According to ML-HSE06, the (001) surface of Cu2CdGeS4 [I-42m] (from the bulk band edges) has an ionisation energy of 5.49 eV.
According to ML-r2SCAN, the (101) surface of Hf2GeSi [Pmma] has a r²SCAN ΔE_ads(H) of -0.58 eV.
According to ML-r²SCAN+U, orthorhombic CoFeIn3O8Zn [Fmm2] (remark: without LO-TO splitting) has a highest phonon wavenumber at q = 0 (without LO–TO splitting) of 634 cm⁻¹.
According to ML-r2SCAN, Cu and Ru on each other's sites in CdCu3Ru4O12 [Im-3] (charge: 0) has an antisite pair formation energy (nearby sites) of 1.41 eV.
At the ML-r²SCAN+rVV10 with HSE06 band edges level, substitutional technetium on the tungsten site in cubic Se2W [P-43n] (remark: further charges may be stable) shows an E(+1/0) - E_VBM of 0.78 eV.
According to ML-r2SCAN, the PdCa–amorphous ZrO2 interface, with 7 interfacial O atoms per nm² (remark: a learned potential made the glass) has a work of separation W_sep without relaxation of 3.27 J/m².
At the ML-r²SCAN+U+rVV10 level, orthorhombic TlTh(NH3)4(C2O4)2·4H2O [I222] shows an effective mass (holes) of 6.6 m_0.
According to ML-r2SCAN, ZrHf3N2 [R-3m] has a shear elastic modulus of 94 GPa.